| Formula | Symmetry | Method | Remark | Highest-frequency Γ mode without LO–TO splitting [cm⁻¹] |
|---|---|---|---|---|
| Nd4BeOS6 | P63mc, #186 | ML-DFT-r2SCAN | without LO-TO splitting | 612 |
| Mn3Bi4As3O5F5 | P-1, #2 | ML-DFT-r2SCAN | without LO-TO splitting | 579 |
| Sr2VMoO6 | Fmm2 | ML-PBEsol+U | without LO-TO splitting | 767 |
| LiMgUF8 | I-4, #82 | ML-r2SCAN+U | without LO-TO splitting | 595 |
| Ca7Nb(BO3)6 | P-3m1 | ML-DFT-r2SCAN | without LO-TO splitting | 1379 |
| Bi2As2O5S | P-1, #2 | ML-r2SCAN+D4 | without LO-TO splitting | 699 |
| Sr3CoInO6 | P3, #143 | ML-r2SCAN+U | without LO-TO splitting | 601 |
| Co3Ga5 | P4/m, #83 | ML-DFT-r2SCAN | without LO-TO splitting | 295 |
| ZnMnSi2O6 | C2/c, #15 | ML-r2SCAN+U | without LO-TO splitting | 1060 |
| Sr5Sb2O2 | P4/mmm, #123 | ML-r2SCAN+rVV10 | without LO-TO splitting | 382 |
| LaScAlGaBi2Te2 | R-3m | ML-DFT-r2SCAN | without LO-TO splitting | 298 |
| KLi2RaFeTi3Si4O18 | P1, #1 | ML-r2SCAN+U | without LO-TO splitting | 1067 |
| Ge2SeS3 | Cm, #8 | ML-DFT-r2SCAN | without LO-TO splitting | 440 |
| Ca6Al7CO17F3 | I-42d, #122 | ML-DFT-r2SCAN | without LO-TO splitting | 1363 |
| BaMg15C8 | F-43m, #216 | ML-DFT-r2SCAN | without LO-TO splitting | 599 |
| Tl3V2PO9 | Pm, #6 | ML-DFT-r2SCAN | without LO-TO splitting | 1108 |
| RaU(PO4)2 | C2/c, #15 | ML-r2SCAN+U | without LO-TO splitting | 1151 |
| Na4NiO3 | Cc, #9 | ML-r2SCAN+U | without LO-TO splitting | 634 |
| Fe5B2N2F10 | P21 | ML-r2SCAN+U | without LO-TO splitting | 1574 |
| K3Sm3Sc4Cr2S15 | P4/nmm, #129 | ML-DFT-r2SCAN | without LO-TO splitting | 407 |
| Cs2VO3 | Cmcm, #63 | ML-r2SCAN+U | without LO-TO splitting | 845 |
| RbLu(SO4)2 | P-3 | ML-r2SCAN+U | without LO-TO splitting | 1240 |
| Cu5Al5GeO12 | Pm, #6 | ML-DFT-HSE06 | without LO-TO splitting | 872 |
| Cs2GeS3 | C2/m, #12 | ML-r2SCAN+rVV10 | without LO-TO splitting | 439 |